Learned estimates of DFT results for real and hypothetical materials (not calculations).

Crystal  Symmetry  Case  Functional  Remark  Result
LiSeCl  Pnnm  (100) surface  ML-r2SCAN+rVV10  -  ionization energy 6.1 eV
HfSiS–ML WSSe (S side down) interface  -  -  ML-r2SCAN+rVV10  -  ideal work of separation (unrelaxed) 0.3 J/m2
Mo3Ga contact to Si (001), with interfacial Zn  -  -  ML-r2SCAN with HSE06 band edges  this method failed a lab check  Schottky barrier to the conduction band 0.5 eV
Ag2 Hg1 S1 Sn1 Te3  Cm, monoclinic  -  ML-HSE06+D3  -  estimated bandgap energy 0.5 eV